Estimates, from a fitted model

Columns: ML-estimated direct gap [eV]; ML-estimated Debye temperature [K]; ML-estimated thermal conductivity [W/(m K)]
In7.77Bi18.23Se38 0.78 172 0.63
CsMnGe 0.50 161 2.10
K2AgInBr1.4I4.6 2.15 115 0.306
DyO3 4.65 372 2.77
Ga0.97La0.03S2 3.31 268 2.64
ordered KMg0.75Cd0.25P0.75Sb0.25 1.93 296 2.27
Ce0.02Gd0.98N [Fm-3m] 1.20 431 6.5
Sn0.012Pb0.003Si0.059Ge0.926 0.80 354 8.6
AgBiTeSe 0.50 163 0.462
BaRbSb2AsS7 2.35 194 0.55
AlAs3Ge3 0.97 310 3.03
W2Cs2SeO9 [Cc] 3.90 218 1.02
SrSbO3 3.06 412 2.10
K4O3 3.52 287 1.96
Rb3CuBr5 1.89 124 0.80
Eu2.6Sr0.4Ag2Sn2Se8 1.84 178 0.61
Sr0.15Ce2.85Au3Bi4 0.59 184 1.06
KSe 2.24 188 1.10
Sn2Sr3Na2Se8 2.41 185 0.75
CdCo1.2Cr0.8Se4 0.88 221 1.64
InNa3B2O6 4.88 455 2.24
CdCr2Te4 0.89 189 2.19
In6TlTe10 1.25 150 0.52
Al0.37Sb1.63Te0.3 0.80 204 1.14